| Crystal | Symmetry | System | Method | Remark | Result |
|---|---|---|---|---|---|
| Ac4Mg3Ir9 | P4/mbm | - | ML-r2SCAN | - | G 45.6 GPa |
| HfPt3 contact to c-BN (110) | - | - | ML-r2SCAN | - | interface energy 3.93 J/m2 |
| Hf2Cu contact to Si (110), with segregated Zr | - | - | ML-r2SCAN with HSE06 band edges | this method failed a lab check | Schottky barrier height for electrons 0.33 eV |
| R-3c Cr2O3(0001) on I4/mmm Ca2ZnN2(001), fit 2 | - | - | ML-r2SCAN+rVV10 | this method failed a lab check | work of separation 1.87 J/m2 |
| melt-quenched amorphous Zr0.66Sr0.34O1.66 | - | - | ML-r2SCAN with HSE06's shift | a learned potential made the glass; this method failed a lab check | estimated band gap energy by the Tauc method 5.27 eV |
| KCsIrF6 | Imma | - | ML-r2SCAN+U | - | me* 21.5 mₑ |
| CaYCuTeSe2 | Cmcm | cobalt incorporated on the copper sublattice (Co_{Cu}) | ML-DD-RSH-CAM | further charges may be stable | E(+/0) - E_VBM 1.17 eV |
| melt-quenched amorphous silicon yttrium tantalum oxynitride (Y/(Si+Y+Ta) = 0.08, Ta/(Si+Y+Ta) = 0.04, N/(N+O) = 0.06) | - | - | ML-r2SCAN | a learned potential made the glass | formation energy E_f -2.83 eV/atom |
| Be2SiTe4 | I-42m | - | ML-r2SCAN+rVV10 | - | B0 39.9 GPa |
| melt-quenched amorphous Se0.54In0.31Hf0.15 | - | - | ML-r2SCAN with HSE06's shift | a learned potential made the glass; this method failed a lab check | estimated band gap energy by the Tauc method 1.49 eV |
| Sb2Se3 | Cmce | antimony self-interstitial (Sb_{i}) | ML-r2SCAN+rVV10 with HSE06 band edges | further charges may be stable | E(+/0) - E_VBM 0.66 eV |
| Zn7Be8ReS16 | P-1 | - | ML-HSE06 | - | estimated Eg 1.54 eV |